Machine-learning estimates, not calculations

Q: What does ML-r2SCAN+rVV10 give for ZrCoBi(100) (F-43m) grown on NdOCl(001) (P4/nmm)?
A: The work of separation per unit area is 0.6 J/m2.

Task: estimate the ML-r2SCAN+rVV10 result for NbIr3(110) (Pm-3m) grown on Hf5Si3(10-10) (P6_3/mcm).
Answer: work of separation per unit area 6.01 J/m2

Q: What does ML-r2SCAN+rVV10 give for NbSi2(0001) with a Zn(0001) overlayer (remark: this method has passed no lab check, and failed one on pairs that react)?
A: The interface separation energy is 2.17 J/m2.

Task: estimate the ML-r2SCAN+rVV10 result for BaNb4O6(001) (P4/mmm) grown on Ir3Ge7(100) (Im-3m).
Answer: work of separation per unit area 1.26 J/m2

Task: estimate the ML-r2SCAN+rVV10 result for Pt(001) on MoO2(100) (tugarinovite structure) (remark: this method has passed no lab check, and failed one on pairs that react).
Answer: interface separation energy 2.03 J/m2

Q: What does ML-r2SCAN+rVV10 give for Ta(110) (Im-3m) grown on Zr2Se(100) (Pnnm)?
A: The work of separation per unit area is 3 J/m2.

Q: What does ML-r2SCAN+rVV10 give for Ti3B4(001) (Immm) grown on Cs2O(0001) (R-3m) (remark: this method failed a lab check: work of separation)?
A: The work of separation per unit area is 0.31 J/m2.

Task: estimate the ML-r2SCAN+rVV10 result for AlB2(10-12) (P6/mmm) grown on PtS(110) (P4_2/mmc) (remark: this method failed a lab check: work of separation).
Answer: work of separation per unit area 2.95 J/m2

Task: estimate the ML-r2SCAN+rVV10 result for PtSi(011) with a La(111) overlayer (remark: this method has passed no lab check, and failed one on pairs that react).
Answer: interface separation energy 3.15 J/m2

Task: estimate the ML-r2SCAN+rVV10 result for Im-3m V(110) on P63/mmc MoSe2(0001) (remark: this method failed a lab check: work of separation).
Answer: work of separation per unit area 1.79 J/m2

Q: What does ML-r2SCAN+rVV10 give for CuAl2(110) (I4/mcm) grown on LiZn(110) (Fd-3m)?
A: The work of separation per unit area is 2.08 J/m2.

Task: estimate the ML-r2SCAN+rVV10 result for HfB2(11-20) (P6/mmm) grown on LaMg(100) (Pm-3m).
Answer: work of separation per unit area 2.96 J/m2

Task: estimate the ML-r2SCAN+rVV10 result for Pb(110) (Fm-3m) grown on PtSi(011) (Pnma).
Answer: work of separation per unit area 1.37 J/m2

Q: What does ML-r2SCAN+rVV10 give for LaPd3(100) (Pm-3m) grown on Y5Ge3(10-10) (P6_3/mcm)?
A: The work of separation per unit area is 3.48 J/m2.

Q: What does ML-r2SCAN+rVV10 give for Pd4S(001) (P-42_1c) grown on Gd2BiO2(101) (I4/mmm)?
A: The work of separation per unit area is 2.33 J/m2.

Q: What does ML-r2SCAN+rVV10 give for Ru(10-10) (P6_3/mmc) grown on K2S(111) (Fm-3m) (remark: this method failed a lab check: work of separation)?
A: The work of separation per unit area is 0.87 J/m2.

Task: estimate the ML-r2SCAN+rVV10 result for PtGeSe(010) (Pca2_1) grown on BiOCl(001) (P4/nmm).
Answer: work of separation per unit area 0.24 J/m2

Q: What does ML-r2SCAN+rVV10 give for NiSb2(010) (Pnnm) grown on AlNbO4(20-1) (C2/m) (remark: this method failed a lab check: work of separation)?
A: The work of separation per unit area is 0.33 J/m2.

Q: What does ML-r2SCAN+rVV10 give for MoC(10-10) (P-6m2) grown on CaTi2O4(010) (Cmcm)?
A: The work of separation per unit area is 2.68 J/m2.

Task: estimate the ML-r2SCAN+rVV10 result for Ge4As2Te7(0001) (R-3m) grown on LaAlO3(0001) (R-3c).
Answer: work of separation per unit area 0.31 J/m2

Task: estimate the ML-r2SCAN+rVV10 result for Ti-terminated Ti5Si3(10−11) with a Ce(111) overlayer (remark: this method has passed no lab check, and failed one on pairs that react).
Answer: interface separation energy 2.84 J/m2

Q: What does ML-r2SCAN+rVV10 give for Pnma HfSi(001) on P21/m TaSe3(10-1)?
A: The work of separation per unit area is 0.93 J/m2.

Task: estimate the ML-r2SCAN+rVV10 result for Nb4N5(001) (I4/m) grown on In(110) (I4/mmm).
Answer: work of separation per unit area 0.99 J/m2

Task: estimate the ML-r2SCAN+rVV10 result for Ti2N(210) (P4_2/mnm) grown on MoP(10-10) (P-6m2).
Answer: work of separation per unit area 3.71 J/m2